Machine-learning estimates, not calculations

## aluminum nitride (AlN), interstitial Sr diffusion, +2 charge state
estimated r²SCAN results
migration barrier: 0.95 eV

## SiC in F-43m, interstitial Co diffusion, 3C, +1 charge state
ML-estimated r²SCAN results
migration barrier: 2.74 eV

## scandium oxide (Sc2O3) in Ia-3, interstitial Se diffusion, bixbyite, +2 charge state
surrogate r²SCAN results
migration barrier: 1.74 eV

## zinc telluride (ZnTe), interstitial Ga diffusion, +1 charge state
ML-predicted HSE results
migration barrier: 0.93 eV

## YF3 in Pnma, As migration by the interstitial mechanism, orthorhombic, charge +5
ML-HSE results
migration barrier: 2.32 eV

## YOF in R-3m, Hf–vacancy pair moving on the Y sublattice, rhombohedral, -2 charge state
estimated r²SCAN results
migration barrier: 3.32 eV

## HfSiO4 in I4_1/amd, interstitial Ge diffusion, zircon-type, +2 charge state
surrogate HSE results
migration barrier: 0.8 eV

## indium oxide (In2O3) in Ia-3, interstitial Pd diffusion, bixbyite, +3 charge state
ML-predicted r²SCAN results
migration barrier: 1.22 eV

## NiSi in Pnma, Cl migration by the vacancy mechanism, orthorhombic, on Si's site, paired with a vacancy of Si
ML-r²SCAN results
migration barrier: 1.74 eV

## tin oxide (SnO2) in P4_2/mnm, interstitial Cr diffusion, rutile, +1 charge state
estimated r²SCAN results
migration barrier: 0.4 eV

## GeO2 in P4_2/mnm, Cd–vacancy pair moving on the Ge sublattice, rutile, -6 charge state
estimated r²SCAN results
migration barrier: 2.4 eV

## zinc sulfide (ZnS) in F-43m, interstitial Sb diffusion, zinc-blende, +3 charge state
ML-estimated r²SCAN results
migration barrier: 1.33 eV

## zinc selenide (ZnSe), interstitial P diffusion, -1 charge state
ML-predicted r²SCAN results
migration barrier: 0.93 eV

## cadmium telluride (CdTe), interstitial Ta diffusion, +2 charge state
surrogate r²SCAN results
migration barrier: 1.23 eV

## tin oxide (SnO) in P4/nmm, interstitial Mn diffusion, tetragonal, neutral
surrogate r²SCAN results
migration barrier: 0.53 eV

## C in Fd-3m, Mg migration by the vacancy mechanism, diamond-cubic, on C's site, paired with a vacancy of C, charge -1
ML-estimated r²SCAN results
migration barrier: 7.95 eV

## Au, In–vacancy pair moving on the Au sublattice
ML-r²SCAN results
migration barrier: 0.8 eV

## gallium antimonide (GaSb), Cd–vacancy pair moving on the Ga sublattice, +2 charge state
surrogate r²SCAN results
migration barrier: 1.62 eV

## zinc oxide (ZnO), interstitial Si diffusion, neutral
surrogate r²SCAN results
migration barrier: 0.95 eV

## hafnium oxide (HfO2) in P2_1/c, interstitial N diffusion, monoclinic, -1 charge state
surrogate r²SCAN results
migration barrier: 2.1 eV

## tungsten selenide (WSe2) in P6_3/mmc, interstitial Sn diffusion, bulk 2H, +1 charge state
ML-r²SCAN results
migration barrier: 1.37 eV

## Ge in Fd-3m, Au migration by the interstitial mechanism, diamond-cubic, charge -1
ML-HSE results
migration barrier: 0.54 eV

## Cu2O in Pn-3m, S migration by the interstitial mechanism, cuprite, charge 0
estimated r²SCAN results
migration barrier: 0.68 eV

## beryllium oxide (BeO) in P6_3mc, interstitial Pt diffusion, wurtzite, neutral
estimated HSE results
migration barrier: 0.91 eV